Surrogate-model predictions

{"formula": "Im-3m W(110) on I-42d CuGaSe2(110)", "xc": "estimated r2SCAN+rVV10", "remark": "this method failed a lab check: work of separation", "ideal work of separation [J/m²]": 2.49}
{"formula": "Fm-3m Co2MnSi(111) on Cmce Ga(001)", "xc": "estimated r2SCAN+rVV10", "ideal work of separation [J/m²]": 3.54}
{"formula": "CoGe (001) on an Ac (111) substrate", "xc": "estimated r2SCAN+rVV10", "ideal work of separation [J/m²]": 3.2}
{"formula": "P6222 TaGe2(10-10) on I-42d CuInS2(101)", "xc": "estimated r2SCAN+rVV10", "remark": "this method failed a lab check: work of separation", "ideal work of separation [J/m²]": 1.56}
{"formula": "P4132 Ta3Al2C(100) on P-3m1 Zr5Te6(11-20)", "xc": "estimated r2SCAN+rVV10", "ideal work of separation [J/m²]": 3.44}
{"formula": "C2/c Cu6Sn5(100) on R-3m B(11-20)", "xc": "estimated r2SCAN+rVV10", "remark": "this method failed a lab check: work of separation", "ideal work of separation [J/m²]": 2.6}
{"formula": "Ti (0001) deposited on ilmenite-type ZnTiO3 (10−14)", "xc": "estimated r2SCAN+rVV10", "remark": "this method failed a lab check: a work of adhesion's change between two substrates", "ideal work of separation [J/m²]": 3.53}
{"formula": "NiGe (001) on an InSb (100) substrate", "xc": "estimated r2SCAN+rVV10", "remark": "this method failed a lab check: work of separation", "ideal work of separation [J/m²]": 1.2}